Estimates, from a fitted model

The ML-estimated fundamental band gap of Mg0.2Sr0.8Al2S4 has a value of 3.8 eV.
The ML-estimated fundamental band gap of Cs2Ag2SnS4 has a value of 2.2 eV.